{"formula": "GaSb0.4375As0.5625/Hg0.0625Zn0.9375S0.6875Te0.3125, pseudomorphic on InP(110)", "xc": "ML-HSE06+SOC", "remark": "this method failed a lab check", "conduction band offset Ec(Hg0.0625Zn0.9375S0.6875Te0.3125) − Ec(GaAs0.5625Sb0.4375) [eV]": -0.04}
{"formula": "AlSb0.625As0.375/AlSb0.9375As0.0625, pseudomorphic on GaAs(001)", "xc": "ML-HSE06+SOC", "remark": "this method failed a lab check", "conduction band offset Ec(AlAs0.0625Sb0.9375) − Ec(AlAs0.375Sb0.625) [eV]": -0.04}
{"formula": "Ga0.5In0.5P/aluminum arsenide, pseudomorphic on GaP(001)", "xc": "ML-HSE06+SOC", "remark": "this method failed a lab check", "conduction band offset Ec(AlAs) − Ec(In0.5Ga0.5P) [eV]": -0.34}
{"formula": "In0.8125Ga0.1875As0.9375P0.0625/In0.6875Al0.3125As0.3125P0.6875 on AlAs(001)", "xc": "ML-HSE06+SOC", "remark": "this method failed a lab check", "conduction band offset Ec(In0.6875Al0.3125As0.3125P0.6875) − Ec(In0.8125Ga0.1875As0.9375P0.0625) [eV]": 0.68}
{"formula": "InAs0.125P0.4375Sb0.4375/InAs0.625P0.375 on InAs(110)", "xc": "ML-HSE06+SOC", "remark": "this method failed a lab check", "conduction band offset Ec(InAs0.625P0.375) − Ec(InAs0.125P0.4375Sb0.4375) [eV]": -0.34}
{"formula": "cadmium telluride/Mg0.6875Zn0.3125Te, pseudomorphic on In0.25Al0.75Sb(110)", "xc": "ML-HSE06+SOC", "remark": "this method failed a lab check", "conduction band offset Ec(Zn0.3125Mg0.6875Te) − Ec(CdTe) [eV]": 0.73}
{"formula": "In0.1875Al0.8125P/In0.0625Ga0.9375As on GaP(001)", "xc": "ML-HSE06+SOC", "remark": "this method failed a lab check", "conduction band offset Ec(In0.0625Ga0.9375As) − Ec(In0.1875Al0.8125P) [eV]": 0.35}
{"formula": "gallium arsenide/GaP0.125As0.875, pseudomorphic on In0.3125Ga0.6875As(001)", "xc": "ML-HSE06+SOC", "remark": "this method failed a lab check", "conduction band offset Ec(GaAs0.875P0.125) − Ec(GaAs) [eV]": 0.06}
{"formula": "MgSe0.5625S0.4375/gallium antimonide, pseudomorphic on InP(001)", "xc": "ML-HSE06+SOC", "remark": "this method failed a lab check", "conduction band offset Ec(GaSb) − Ec(MgS0.4375Se0.5625) [eV]": -0.15}
{"formula": "Al0.5In0.5Sb/gallium antimonide, pseudomorphic on InAs(110)", "xc": "ML-HSE06+SOC", "remark": "this method failed a lab check", "conduction band offset Ec(GaSb) − Ec(In0.5Al0.5Sb) [eV]": -0.18}
{"formula": "In0.25Ga0.75N/In0.875Ga0.125N on GaN(0001)", "xc": "ML-HSE06+SOC", "remark": "this method failed a lab check", "conduction band offset Ec(In0.875Ga0.125N) − Ec(In0.25Ga0.75N) [eV]": -0.72}
{"formula": "InSb0.125As0.875/AlSb0.8125As0.1875, pseudomorphic on GaSb(110)", "xc": "ML-HSE06+SOC", "remark": "this method failed a lab check", "conduction band offset Ec(AlAs0.1875Sb0.8125) − Ec(InAs0.875Sb0.125) [eV]": 1.35}
{"formula": "Al0.375Ga0.625P0.8125Sb0.1875/silicon, pseudomorphic on Si(110)", "xc": "ML-HSE06+SOC", "remark": "this method failed a lab check", "conduction band offset Ec(Si) − Ec(Al0.375Ga0.625P0.8125Sb0.1875) [eV]": -0.11}
{"formula": "Ga0.875Al0.125As/In0.0625Al0.4375Ga0.5As, pseudomorphic on InP(110)", "xc": "ML-HSE06+SOC", "remark": "this method failed a lab check", "conduction band offset Ec(In0.0625Al0.4375Ga0.5As) − Ec(Al0.125Ga0.875As) [eV]": 0.31}
{"formula": "In0.1875Al0.125Ga0.6875As/In0.4375Al0.5625As0.4375P0.5625, pseudomorphic on Si0.03Ge0.97(001)", "xc": "ML-HSE06+SOC", "remark": "this method failed a lab check", "conduction band offset Ec(In0.4375Al0.5625As0.4375P0.5625) − Ec(In0.1875Al0.125Ga0.6875As) [eV]": 0.27}
{"formula": "Ga0.0625In0.9375As/In0.875Al0.125As0.5Sb0.5, pseudomorphic on InAs(001)", "xc": "ML-HSE06+SOC", "remark": "this method failed a lab check", "conduction band offset Ec(In0.875Al0.125As0.5Sb0.5) − Ec(In0.9375Ga0.0625As) [eV]": 0.46}
{"formula": "MgTe0.5625S0.4375/Ga0.6875Al0.3125Sb, pseudomorphic on GaSb(001)", "xc": "ML-HSE06+SOC", "remark": "this method failed a lab check", "conduction band offset Ec(Al0.3125Ga0.6875Sb) − Ec(MgS0.4375Te0.5625) [eV]": -0.25}
{"formula": "In0.1875Al0.125Ga0.6875As/Mg0.875Zn0.125S, pseudomorphic on AlAs(001)", "xc": "ML-HSE06+SOC", "remark": "this method failed a lab check", "conduction band offset Ec(Zn0.125Mg0.875S) − Ec(In0.1875Al0.125Ga0.6875As) [eV]": 0.54}
{"formula": "Al0.1875In0.8125As/In0.1875Al0.5Ga0.3125As0.3125Sb0.6875, pseudomorphic on In0.25Al0.75Sb(001)", "xc": "ML-HSE06+SOC", "remark": "this method failed a lab check", "conduction band offset Ec(In0.1875Al0.5Ga0.3125As0.3125Sb0.6875) − Ec(In0.8125Al0.1875As) [eV]": 0.73}
{"formula": "Ga0.3125In0.6875As/Al0.5625Ga0.4375As0.4375Sb0.5625, pseudomorphic on InAs(001)", "xc": "ML-HSE06+SOC", "remark": "this method failed a lab check", "conduction band offset Ec(Al0.5625Ga0.4375As0.4375Sb0.5625) − Ec(In0.6875Ga0.3125As) [eV]": 1.07}
{"formula": "GaAs0.1875Sb0.8125/GaAs0.4375Sb0.5625 on InP(001)", "xc": "ML-HSE06+SOC", "remark": "this method failed a lab check", "conduction band offset Ec(GaAs0.4375Sb0.5625) − Ec(GaAs0.1875Sb0.8125) [eV]": -0.18}
{"formula": "gallium antimonide/Zn0.625Mg0.375S0.25Te0.75, pseudomorphic on CdSe(110)", "xc": "ML-HSE06+SOC", "remark": "this method failed a lab check", "conduction band offset Ec(Zn0.625Mg0.375S0.25Te0.75) − Ec(GaSb) [eV]": 0.20}
{"formula": "In0.5Al0.3125Ga0.1875As/InAs0.75P0.25 on InP(110)", "xc": "ML-HSE06+SOC", "remark": "this method failed a lab check", "conduction band offset Ec(InAs0.75P0.25) − Ec(In0.5Al0.3125Ga0.1875As) [eV]": -0.29}
{"formula": "Ga0.3125In0.6875As/In0.4375Al0.125Ga0.4375As, pseudomorphic on GaAs0.4375Sb0.5625(001)", "xc": "ML-HSE06+SOC", "remark": "this method failed a lab check", "conduction band offset Ec(In0.4375Al0.125Ga0.4375As) − Ec(In0.6875Ga0.3125As) [eV]": 0.25}
{"formula": "Ga0.0625In0.9375P/aluminum antimonide, pseudomorphic on InP(001)", "xc": "ML-HSE06+SOC", "remark": "this method failed a lab check", "conduction band offset Ec(AlSb) − Ec(In0.9375Ga0.0625P) [eV]": 0.58}
{"formula": "Ga0.5In0.5P/AlSb0.1875As0.8125, pseudomorphic on Al0.8125Ga0.1875As(001)", "xc": "ML-HSE06+SOC", "remark": "this method failed a lab check", "conduction band offset Ec(AlAs0.8125Sb0.1875) − Ec(In0.5Ga0.5P) [eV]": -0.07}
{"formula": "Mg0.25Zn0.75Se/Zn0.875Hg0.125Se, pseudomorphic on Si(001)", "xc": "ML-HSE06+SOC", "remark": "this method failed a lab check", "conduction band offset Ec(Hg0.125Zn0.875Se) − Ec(Zn0.75Mg0.25Se) [eV]": -0.30}
{"formula": "Al0.125Ga0.875N/Mg0.125Zn0.875O on GaN(0001)", "xc": "ML-HSE06+SOC", "remark": "this method failed a lab check", "conduction band offset Ec(Mg0.125Zn0.875O) − Ec(Al0.125Ga0.875N) [eV]": -0.36}
{"formula": "In0.25Al0.4375Ga0.3125As0.5P0.5/In0.375Al0.625As0.25P0.75, pseudomorphic on GaAs(001)", "xc": "ML-HSE06+SOC", "remark": "this method failed a lab check", "conduction band offset Ec(In0.375Al0.625As0.25P0.75) − Ec(In0.25Al0.4375Ga0.3125As0.5P0.5) [eV]": -0.14}
{"formula": "In0.4375Ga0.5625Sb/Al0.0625Ga0.9375Sb on GaSb(001)", "xc": "ML-HSE06+SOC", "remark": "this method failed a lab check", "conduction band offset Ec(Al0.0625Ga0.9375Sb) − Ec(In0.4375Ga0.5625Sb) [eV]": 0.13}
{"formula": "In0.4375Al0.5625As/Al0.75Ga0.25As0.5625Sb0.4375 on InP(001)", "xc": "ML-HSE06+SOC", "remark": "this method failed a lab check", "conduction band offset Ec(Al0.75Ga0.25As0.5625Sb0.4375) − Ec(In0.4375Al0.5625As) [eV]": 0.37}
{"formula": "Ga0.375Al0.625As/GaP0.875As0.125, pseudomorphic on GaP(001)", "xc": "ML-HSE06+SOC", "remark": "this method failed a lab check", "conduction band offset Ec(GaAs0.125P0.875) − Ec(Al0.625Ga0.375As) [eV]": 0.33}